Output of a DFT surrogate for materials that may not exist (not calculations).

With ML-DFT-r2SCAN, we obtain for Sr2BN2H [No. 62] a phonon band centre of 480 cm^-1. With ML-r2SCAN+rVV10, we obtain for ordered RbGdTe0.5S1.5 [No. 156] a phonon band centre of 136 cm^-1.